Task: estimate the ML-r2SCAN result for the a-SiO2/a-HfO2 interface with NaO_x interlayer (remark: a learned potential made the glass; this method failed a lab check; the HfO2 is largely crystalline).
Answer: Vt shift -1.634 V